BaSn<sub>0.5</sub>Ge<sub>0.5</sub>O<sub>3</sub>/La<sub>0.5</sub>Bi<sub>0.5</sub>ScO<sub>3</sub> on LaScO<sub>3</sub>(001) / an ML model of a dielectric-dependent hybrid+SOC (remark: this method failed a lab check) / conduction-band edge of La<sub>0.5</sub>Bi<sub>0.5</sub>ScO<sub>3</sub> above that of BaSn<sub>0.5</sub>Ge<sub>0.5</sub>O<sub>3</sub>: 2.8 eV
β-(Al<sub>0.75</sub>In<sub>0.25</sub>)<sub>2</sub>O<sub>3</sub>/β-Al<sub>1.25</sub>In<sub>0.25</sub>Ga<sub>0.5</sub>O<sub>3</sub> on β-Al<sub>0.25</sub>Ga<sub>1.75</sub>O<sub>3</sub>(010) / an ML model of a dielectric-dependent hybrid+SOC (remark: this method failed a lab check) / conduction-band edge of β-Al<sub>1.25</sub>In<sub>0.25</sub>Ga<sub>0.5</sub>O<sub>3</sub> above that of β-Al<sub>1.5</sub>In<sub>0.5</sub>O<sub>3</sub>: -0.1 eV
β-AlGaO<sub>3</sub>/β-Ga<sub>2</sub>O<sub>3</sub> on β-Al<sub>1.5</sub>Ga<sub>0.5</sub>O<sub>3</sub>(−201) / an ML model of a dielectric-dependent hybrid+SOC (remark: this method failed a lab check) / conduction-band edge of β-Ga<sub>2</sub>O<sub>3</sub> above that of β-AlGaO<sub>3</sub>: -0.9 eV
β-Al<sub>1.25</sub>In<sub>0.25</sub>Ga<sub>0.5</sub>O<sub>3</sub>/β-(Al<sub>0.625</sub>Ga<sub>0.375</sub>)<sub>2</sub>O<sub>3</sub> on β-Al<sub>0.75</sub>In<sub>0.25</sub>GaO<sub>3</sub>(001) / an ML model of a dielectric-dependent hybrid+SOC (remark: this method failed a lab check) / conduction-band edge of β-Al<sub>1.25</sub>Ga<sub>0.75</sub>O<sub>3</sub> above that of β-Al<sub>1.25</sub>In<sub>0.25</sub>Ga<sub>0.5</sub>O<sub>3</sub>: 0.4 eV
K<sub>0.5</sub>Ag<sub>0.5</sub>NbO<sub>3</sub>/NaSbO<sub>3</sub> on Sr<sub>0.5</sub>Pb<sub>0.5</sub>Zr<sub>0.25</sub>Sn<sub>0.75</sub>O<sub>3</sub>(001) / an ML model of a dielectric-dependent hybrid+SOC (remark: this method failed a lab check) / conduction-band edge of NaSbO<sub>3</sub> above that of K<sub>0.5</sub>Ag<sub>0.5</sub>NbO<sub>3</sub>: -0.9 eV
La<sub>0.5</sub>Bi<sub>0.5</sub>Al<sub>0.25</sub>Sc<sub>0.75</sub>O<sub>3</sub>/CaZr<sub>0.75</sub>Ti<sub>0.25</sub>O<sub>3</sub> on SrTiO<sub>3</sub>(001) / an ML model of a dielectric-dependent hybrid+SOC (remark: this method failed a lab check) / conduction-band edge of CaZr<sub>0.75</sub>Ti<sub>0.25</sub>O<sub>3</sub> above that of La<sub>0.5</sub>Bi<sub>0.5</sub>Al<sub>0.25</sub>Sc<sub>0.75</sub>O<sub>3</sub>: 0.2 eV
AgTaO<sub>3</sub>/PbSnO<sub>3</sub> on PbSnO<sub>3</sub>(001) / an ML model of a dielectric-dependent hybrid+SOC (remark: this method failed a lab check) / conduction-band edge of PbSnO<sub>3</sub> above that of AgTaO<sub>3</sub>: -0.2 eV
NaTa0.5Sb0.5O3/CaZr0.75Ti0.25O3 on SrZr0.5Ti0.5O3(001) / an ML model of a dielectric-dependent hybrid+SOC (remark: this method failed a lab check) / conduction-band edge of CaZr<sub>0.75</sub>Ti<sub>0.25</sub>O<sub>3</sub> above that of NaTa<sub>0.5</sub>Sb<sub>0.5</sub>O<sub>3</sub>: 0.3 eV
PbHfO<sub>3</sub>/Ba<sub>0.5</sub>Sr<sub>0.5</sub>TiO<sub>3</sub> on SrTiO<sub>3</sub>(001) / an ML model of a dielectric-dependent hybrid+SOC (remark: this method failed a lab check) / conduction-band edge of Ba<sub>0.5</sub>Sr<sub>0.5</sub>TiO<sub>3</sub> above that of PbHfO<sub>3</sub>: -0.4 eV
β-Al1.5Ga0.5O3/β-Al1.25Ga0.75O3 on β-Al1.25In0.5Ga0.25O3(010) / an ML model of a dielectric-dependent hybrid+SOC (remark: this method failed a lab check) / conduction-band edge of β-Al<sub>1.25</sub>Ga<sub>0.75</sub>O<sub>3</sub> above that of β-Al<sub>1.5</sub>Ga<sub>0.5</sub>O<sub>3</sub>: -0.2 eV
PbZrO<sub>3</sub>/Ba<sub>0.5</sub>Sr<sub>0.5</sub>TiO<sub>3</sub> on SrTiO<sub>3</sub>(001) / an ML model of a dielectric-dependent hybrid+SOC (remark: this method failed a lab check) / conduction-band edge of Ba<sub>0.5</sub>Sr<sub>0.5</sub>TiO<sub>3</sub> above that of PbZrO<sub>3</sub>: -0.5 eV
KTaO<sub>3</sub>/NaTa<sub>0.5</sub>Sb<sub>0.5</sub>O<sub>3</sub> on LaInO<sub>3</sub>(001) / an ML model of a dielectric-dependent hybrid+SOC (remark: this method failed a lab check) / conduction-band edge of NaTa<sub>0.5</sub>Sb<sub>0.5</sub>O<sub>3</sub> above that of KTaO<sub>3</sub>: 0.5 eV